Neural-network predictions for materials that may not exist (not calculations):

TlInP2 (I-42d, no. 122) was studied in ML-DFT (r2SCAN), where its estimated E_g equals 0.21 eV.